ML estimates for possibly hypothetical materials (not calculations):

When a (100)-oriented Ba₂SnTe₄ surface [#62] is calculated with ML-r²SCAN+rVV10, the surface energy σ is 0.4 J/m².